Estimated by a model fitted to DFT

wurtzite GaN (space group P63mc), F on N's site next to interstitial Fe; surrogate HSE06; pair binding energy (F_N[+2] + Fe_i[+2] -> (F_N-Fe_i)[+4], positive = bound) -1.85 eV
ferroelectric orthorhombic HfO2, Sc_Hf-Cu_i; estimated HSE06; pair binding energy (Sc_Hf[−1] + Cu_i[−1] -> (Sc_Hf-Cu_i)[−2], positive = bound) 0.15 eV
sinoite (Si2N2O), Ta_Si-Y_Si; estimated HSE06; pair binding energy (Ta_Si[+1] + Y_Si[−1] -> (Ta_Si-Y_Si)[0], positive = bound) 1.03 eV
α-quartz SiO2 (space group P3221), As_O-V_O; surrogate HSE06; pair binding energy (As_O[+1] + V_O[+2] -> (As_O-V_O)[+3], positive = bound) -0.38 eV